Learned estimates of DFT results for known or invented materials (not simulated directly)

With ML-r2SCAN+rVV10 with HSE06 band edges, we obtain for the Se$_{i}$ defect in TeSe$_{2}$ [No. 166] (remark: further charges may be stable) a (+1/0) defect level above the top of the valence band of 0.4 eV. Calculations on hafnium silicide (Hf$_{5}$Si$_{3}$) [No. 193] with ML-r2SCAN yield an orientation-averaged linear expansion coefficient α(300 K) of 7 10⁻⁶/K. With ML-r2SCAN, we obtain for Ag and Cu on each other's sites in SrAg11Cu [C2/m] (charge: 0) an antisite pair formation energy (nearby sites) of -0.1 eV. With ML-r2SCAN+rVV10, we obtain for the MgTiO$_{3}$ (0001)/CuAu (101) interface (remark: this method failed a lab check) an interfacial work of separation of 0.8 J m⁻². Calculations on the (11$\bar{2}$0) facet of LaGdAl$_{5}$HO$_{11}$ [No. 156] with ML-PBEsol yield a valence band maximum below the vacuum level of 5.9 eV. With ML-r2SCAN, we obtain for amorphous Ta$_{0.42}$Al$_{0.39}$Si$_{0.19}$O$_{2.02}$ (remark: a learned potential made the glass) a predicted gap with tail states of 3.8 eV. With ML-r2SCAN+rVV10 with HSE06 band edges, we obtain for the As$_{Ga}$ defect in Ga$_{32}$SbAs$_{7}$P$_{24}$ [No. 215] (growth conditions giving the lowest defect formation energy) (remark: further charges may be stable) a defect formation energy E^f for a mid-gap Fermi level of 2.1 eV. With ML-HSE06, we obtain for the P$_{N}$ defect in C$_{8}$H$_{15}$N$_{3}$S [No. 2] (remark: further charges may be stable) a (+1/0) defect level above the top of the valence band of 0.5 eV. Calculations on the single-layer antimonene/TaN (110) interface with ML-r2SCAN+rVV10 with HSE06 band edges (remark: this method failed a lab check) yield an electron barrier height of 0.9 eV. With ML-r2SCAN+rVV10, we obtain for the (2 1 3) facet of Tl$_{5}$Sb$_{3}$O [No. 140] a surface energy of 0.4 J m⁻². With ML-HSE06 + spin-orbit coupling, we obtain for the CdZnO (Cd content 12.5%)/Mg$_{0.3125}$Cd$_{0.1875}$Zn$_{0.5}$O interface, (10$\bar{1}$0) orientation, at the in-plane lattice constant of ZnO (remark: this method failed a lab check) a valence band offset E$_{v}$(Cd$_{0.125}$Zn$_{0.875}$O) − E$_{v}$(Mg$_{0.3125}$Cd$_{0.1875}$Zn$_{0.5}$O) of 0.3 eV. Calculations on Y$_{6}$Co$_{5}$Cu intermetallic [No. 147] with ML-r2SCAN yield a predicted VBM–CBM gap of 0.0 eV. Calculations on two-layer MgCoTe$_{4}$ with ML-r2SCAN+rVV10 (remark: this method failed a lab check) yield a work of adhesion of 0.48 J m⁻². With ML-r2SCAN, we obtain for Fe$_{3}$IrBr$_{2}$F$_{6}$ [No. 15] a predicted VBM–CBM gap of 0.7 eV. With ML-HSE06 + spin-orbit coupling, we obtain for the Cd$_{0.25}$Mg$_{0.75}$S$_{0.1875}$Se$_{0.8125}$/In$_{0.1875}$Al$_{0.8125}$As$_{0.375}$Sb$_{0.625}$ interface, (001) orientation, at the in-plane lattice constant of Zn$_{0.375}$Cd$_{0.625}$Se (remark: this method failed a lab check) a valence band offset E$_{v}$(Cd$_{0.25}$Mg$_{0.75}$S$_{0.1875}$Se$_{0.8125}$) − E$_{v}$(In$_{0.1875}$Al$_{0.8125}$As$_{0.375}$Sb$_{0.625}$) of -1.9 eV. Calculations on P$\bar{3}$m1 SrMg$_{2}$Bi$_{2}$ (10$\bar{1}$1) grown on F$\bar{4}$3m ScPtSb (110) with ML-r2SCAN+rVV10 (remark: this method failed a lab check) yield an interfacial work of separation of 1.1 J m⁻².